| crystal | symmetry | functional | high-frequency dielectric constant |
|---|---|---|---|
| strontium cadmium selenide (Sr3CdSe4) | Cmmm | ML-r²SCAN and r²SCAN+rVV10 | 5.5 |